Surrogate-model predictions

formula & functional & remark & work of separation [J/m²] \\
\hline
P6/mmm TiB2(0001) on Fm-3m MgO(100) & estimated r2SCAN+rVV10 & this method failed a lab check: work of separation & 1.07 \\
Pm-3m TiRu(110) on P63/mmc Mo2GaC(10-10) & estimated r2SCAN+rVV10 & - & 3.44 \\